Formula; Method; Remark; Static k value
amorphous Zn55Hf45 oxide; ML-r²SCAN; a learned potential made the glass; 16.7